# ML estimates (not calculations)

crystal & space group & theory & remark & result \\
\hline
amorphous Ge51Si49 oxynitride with 37% N & - & ML-r2SCAN with HSE06's shift & a learned potential made the glass; this method failed a lab check & predicted E$_g$ (Tauc) 4.07 eV \\
TaN(10$\bar{1}$0) (P$\bar{6}$2m)/hexagonal MoS$_2$(0001) & - & ML-r2SCAN+rVV10 with HSE06 band edges & this method failed a lab check & electron injection barrier 0.48 eV \\
AlN(10$\bar{1}$0)/Er interface & - & ML-r²SCAN & - & interface energy per unit area 0.31 J m⁻² \\
NbLaN & P4/nmm, no. 129 & ML-r²SCAN & - & ħω_p (r²SCAN) 4.28 eV \\